Rough figures, taken from calculations and perturbed at random.

[approximate r2SCAN meta-GGA] The segregation energy from bulk Ge for Na as an interstitial at the interface of Ge on Si0.25Ge0.75(001) (0.79×10¹⁴ per cm²) (remark: the alloy is an ordered stand-in) is 0.03 eV.
For a system consisting of C replacing As at the interface between Al0.5Ga0.5As and the GaAs(001) substrate (1.56×10¹⁴ per cm²), the approximate r2SCAN meta-GGA impurity segregation energy (interface minus bulk Al0.5Ga0.5As) is -0.09 eV.
For Sb replacing As at the interface between Al0.5Ga0.5As and the GaAs(001) substrate (1.56×10¹⁴ per cm²), approximate r2SCAN meta-GGA gives the impurity segregation energy (interface minus bulk GaAs) as 0.0 eV.
Estimated segregation energy from bulk Ge for P in place of Ge or Si at the interface of Ge on Si(001) (1.69×10¹⁴ per cm²) (approximate HSE06 hybrid DFT): about -0.29 eV.
Next is S_Ge or S_Si at the Si0.5Ge0.5/Ge(001) heterointerface (1.55×10¹⁴ per cm²) (remark: the alloy is an ordered stand-in), where approximate HSE06 hybrid DFT puts the impurity segregation energy (interface minus bulk Si0.5Ge0.5) at about -0.06 eV.
Note that the approximate r2SCAN meta-GGA impurity segregation energy (interface minus bulk In0.5Al0.5As) for Ge substituting for Al, Ga or In at the In0.5Al0.5As/In0.5Ga0.5As(001) interface (1.44×10¹⁴ per cm²) is about 0.01 eV.
Entry for magnesium substituted for gallium or indium at the interface between In0.25Ga0.75N and the GaN(0001) substrate (2.85×10¹⁴ per cm²): approximate r2SCAN meta-GGA impurity segregation energy (interface minus bulk GaN) = -0.1 eV.
Here the impurity segregation energy (interface minus bulk GaN) for silicon substituted for aluminum or gallium at the interface between AlN and the GaN(0001) substrate (2.85×10¹⁴ per cm²) is given by approximate r2SCAN meta-GGA as about 0.27 eV.
We consider the Si/Si0.75Ge0.25(001) heterostructure with As replacing an interfacial Ge or Si atom (1.66×10¹⁴ per cm²) (remark: the alloy is an ordered stand-in), for which the approximate r2SCAN meta-GGA impurity segregation energy (interface minus bulk Si0.75Ge0.25) is 0.0 eV.
The predicted impurity segregation energy (interface minus bulk Si0.5Ge0.5) for Sn incorporated on Ge or Si sites at the boundary between the Si0.5Ge0.5 layer and the underlying Si(110) (1.19×10¹⁴ per cm²) (remark: the alloy is an ordered stand-in), using approximate r2SCAN meta-GGA, is 0.01 eV.
Within the approximate r2SCAN meta-GGA approximation, the impurity segregation energy (interface minus bulk Si0.75Ge0.25) for the Si/Si0.75Ge0.25(001) heterostructure with C replacing an interfacial Ge or Si atom (0.41×10¹⁴ per cm²) (remark: the alloy is an ordered stand-in) takes the value about 0.0 eV.
